Q: What does ML-HSE give for Li7UO6 [R3]?
A: The predicted band gap is 4.2 eV.

Q: What does ML-r²SCAN give for CaScSn2 [Amm2]?
A: The predicted band gap is 0.0 eV.

Q: What does ML-r2SCAN+rVV10 give for Y6CsTe5 [Amm2]?
A: The predicted band gap is 0.0 eV.

Task: estimate the ML model of a dielectric-dependent hybrid with spin–orbit coupling result for the LaAlO3/LaScO3 heterojunction (substrate: PrScO3(001)) (remark: this method failed a lab check).
Answer: hole barrier from the first layer into the second 0.2 eV

Q: What does ML-r²SCAN give for LiBaGa [P4/nmm]?
A: The predicted band gap is 0.0 eV.

Task: estimate the ML-r²SCAN result for the Ga_Pd–Pd_Ga double antisite in SrPdGa3 [Cmcm] (charge: 0).
Answer: energy to exchange two nearby atoms 0.6 eV

Task: estimate the ML-r2SCAN+rVV10 result for Zn4Po3S [P-1].
Answer: bulk modulus 45 GPa

Q: What does ML-r²SCAN give for La2Co3Al9 [C2/c]?
A: The formation energy is -0.4 eV per atom.

Task: estimate the ML-r²SCAN result for Pd3In [I4/mmm].
Answer: plasma frequency 4.3 eV

Q: What does ML-r2SCAN+rVV10 with HSE06 band edges give for a hexagonal Tb (10-10)/rhombohedral KNdS2 (0001) stack (remark: this method failed a lab check; 4f levels left out)?
A: The electron barrier is 2.2 eV.

Q: What does ML-HSE06 with spin–orbit coupling give for In0.4375Al0.25Ga0.3125As0.375P0.625/In0.3125Ga0.6875P on GaAs(001) (remark: this method failed a lab check)?
A: The hole barrier from the first layer into the second is 0.1 eV.

Task: estimate the ML-r²SCAN result for Sr2Pt5Ge3 [Ibam].
Answer: plasma frequency 3.0 eV

Task: estimate the ML-r²SCAN result for BaSn2O5 [Cmcm] (remark: without LO-TO splitting).
Answer: highest zone-center phonon frequency 748 cm⁻¹

Task: estimate the ML-r²SCAN result for La3MnFeSe7 [P63] (remark: without LO-TO splitting).
Answer: highest zone-center phonon frequency 272 cm⁻¹

Task: estimate the ML-r2SCAN with HSE06 band edges result for Sn on Sb's site in BaAgSb [Pnma] (in the growth that favours it most) (remark: further charges may be stable).
Answer: formation energy with Fermi level in mid gap 0.1 eV

Task: estimate the ML-r²SCAN result for Pd4PtIn5 [P4/mmm].
Answer: resistivity at 300 K 11 μΩ cm